Machine-learning estimates, not calculations

## alpha-Al2O3 (R-3c), B on Al's site next to a vacancy of O
ML-predicted HSE06 results
remark: shallow levels aren't counted
depth of the +3/+2 level below the CBM: 7.91 eV

## HfO2 (Pca21), W_Hf-V_O pair
estimated HSE06 results
remark: shallow levels aren't counted
-3/-4 thermodynamic level below the CBM: 0.86 eV

## zircon-type HfSiO4, Se at an O site next to Ti on the Hf site
ML-estimated HSE06 results
remark: shallow levels aren't counted
depth of the 0/-1 level below the CBM: 3.34 eV

## ZrSiO4 (I41/amd), La on Zr's site next to Mo on Si's site
ML-estimated HSE06 results
remark: shallow levels aren't counted
transition level below conduction band (0/-1): 2.37 eV

## diamond cubic Si (Fd-3m), C interstitial in the first coordination shell of a single Pd atom replacing Si
ML-estimated HSE06 results
remark: shallow levels aren't counted
charge transition level (0/-1) below the conduction band minimum: 0.39 eV

## InGaZnO4 (P2/m), Ca on Zn's site next to Ga on O's site, an ordered alloy
ML-predicted HSE06 results
remark: shallow levels aren't counted
+3/+1 transition level relative to the CBM (downward): 1.07 eV

## zinc-blende GaP (F-43m), B on Ga's site next to a vacancy of Ga
ML-estimated HSE06 results
remark: shallow levels aren't counted
0/-1 thermodynamic level below the CBM: 1.73 eV

## wurtzite ZnO, 1NN complex of Ag occupying one Zn site with an interstitial Fe atom
ML-HSE06 results
remark: shallow levels aren't counted
+1/0 transition level relative to the CBM (downward): 0.59 eV

## 2H-WS2 (P63/mmc), Ni at an interstitial site next to substitutional As on the W site
ML-HSE06 results
remark: shallow levels aren't counted
depth of the 0/-1 level below the CBM: 0.35 eV

## 2H-MoS2 (P63/mmc), Ca_Mo-P_Mo pair
ML-predicted HSE06 results
remark: shallow levels aren't counted
transition level below conduction band (0/-1): 1.2 eV

## α-quartz SiO2 (P3221), 1NN complex of the C interstitial with a single O interstitial
surrogate HSE06 results
remark: shallow levels aren't counted
0/-1 thermodynamic level below the CBM: 2.61 eV

## β-Si3N4, C atom occupying a N site next to In in place of one Si atom
ML-estimated HSE06 results
remark: shallow levels aren't counted
transition level below conduction band (0/-1): 3.64 eV

## MgO (Fm-3m), nearest-neighbour pair of one Al atom in place of a host Mg atom and Zn occupying one Mg site
surrogate HSE06 results
remark: shallow levels aren't counted
charge transition level (+2/+1) below the conduction band minimum: 5.95 eV

## rhombohedral perovskite LaAlO3, Cl_O-Ga_La complex
ML-estimated HSE06 results
remark: shallow levels aren't counted
CBM-referenced depth of ε(+4/+3): 5.27 eV